# Values estimated by a neural network for materials that may not exist

With ML-r²SCAN+U, we obtain for rhombohedral As2 Mn2 O10 Sb1 Y1 (R-3, #148) (remark: without LO-TO splitting) a highest-frequency Γ mode without LO–TO splitting of 851 cm-1.
With ML-r²SCAN+rVV10, we obtain for C<sub>10</sub>H<sub>9</sub>BrCuNS (P-1, triclinic) (remark: without LO-TO splitting) a highest-frequency Γ mode without LO–TO splitting of 3174 cm-1.